ML-r²SCAN predicts that KNa(OH)2 (P21/m) has a cohesive energy with spin-orbit coupling of 3.51 eV/atom.